Machine-learning estimates, not calculations

Within ML-predicted r²SCAN+rVV10, Fm-3m Co2MnAl(100) on P63/mmc Ru(10-10) is found to have an ideal work of separation of 5.2 J m⁻².
Cmcm YGe(010) on P63/mmc Cd(10-10) was studied in ML-predicted r²SCAN+rVV10, where its ideal work of separation equals 1.6 J m⁻².